ML-DFT-HSE06 gives Na₅IrN₄ (Pmmn) an estimated direct gap E_g^dir of 1.35 eV.

ML-r2SCAN+U predicts that Mg2CoF6 (R3) has an estimated direct gap E_g^dir of 4.13 eV.

ML-r2SCAN+rVV10 gives B3H6LiO7P (P-1) an estimated direct gap E_g^dir of 6.37 eV.

ML-DFT-HSE06 gives Ti3Mg2O8 (R32) an estimated direct gap E_g^dir of 4.61 eV.

ML-HSEsol predicts that CaSn₂Ru(CrO₄)₆ (R3) has an estimated direct gap E_g^dir of 1.53 eV.

ML-DFT-HSE06 predicts that C₁₆H₃₂Cl₂Ga₂F₂O₂ (P-1) has an estimated direct gap E_g^dir of 5.75 eV.

ML-DFT-HSE06 predicts that Hg₂NbO₃F (I4mm) has an estimated direct gap E_g^dir of 3.24 eV.

ML-GW (G0W0@r2SCAN) gives La₃CuO₅ (P-1) an estimated direct gap E_g^dir of 3.92 eV.

ML-DFT-HSE06 predicts that KMo₃O₆(AsO₄)₂ (P2₁/m) has an estimated direct gap E_g^dir of 2.38 eV.

ML-r2SCAN+rVV10 predicts that Sn₃TeMoO₈ (C2/m) has an estimated direct gap E_g^dir of 0.95 eV.

ML-DFT-r2SCAN predicts that Tb₃CuSiS₇ (P6₃) (remark: 4f levels left out) has an estimated direct gap E_g^dir of 2.27 eV.

ML-DFT-HSE06 predicts that C₁₀H₆CuN₄NiS₄ (P4₂/mmc) has an estimated direct gap E_g^dir of 1.90 eV.

ML-DFT-r2SCAN predicts that Sr₂ZnRhO₆ (P1) has an estimated direct gap E_g^dir of 0.44 eV.

ML-DFT-r2SCAN predicts that La₄AlS₃N₃ (C2) has an estimated direct gap E_g^dir of 2.03 eV.

ML-r2SCAN+U predicts that Hf₂Ni₂PdO₇ (Pmna) has an estimated direct gap E_g^dir of 1.52 eV.

ML-DFT-HSE06 gives BaRa2CaSb2O (I4mm) an estimated direct gap E_g^dir of 1.14 eV.

ML-DFT-r2SCAN gives InHGe₂Cl₆ (Pa-3) an estimated direct gap E_g^dir of 3.69 eV.

ML-r2SCAN+U gives BaWO3 (P-1) an estimated direct gap E_g^dir of 1.12 eV.

ML-DFT-HSE06 predicts that TbGd₂Cr₁₂Fe₉O₃₆ (Im-3) (remark: 4f levels left out) has an estimated direct gap E_g^dir of 2.91 eV.

ML-DFT-HSE06 predicts that CdSnO2(OH)2 (Cm) has an estimated direct gap E_g^dir of 3.26 eV.

ML-r2SCAN+rVV10 gives C4H14Br2NO8Y (P21) an estimated direct gap E_g^dir of 4.93 eV.

ML-r2SCAN+rVV10 predicts that HgAlAsTe (P21) has an estimated direct gap E_g^dir of 0.89 eV.

ML-DFT-r2SCAN gives yttrium borate (YBO₃) (P-4) an estimated direct gap E_g^dir of 6.01 eV.

ML-DFT-HSE06 gives Zn₂GeF₈ (C2/m) an estimated direct gap E_g^dir of 6.46 eV.